Q: What does ML-r2SCAN meta-GGA give for TeO3 [P63/mcm]?
A: The hole effective mass in the ab plane is 6.2 m₀.

Task: estimate the ML-r2SCAN meta-GGA result for CuMn3Sc2 [R-3m].
Answer: transport spin polarization 30 %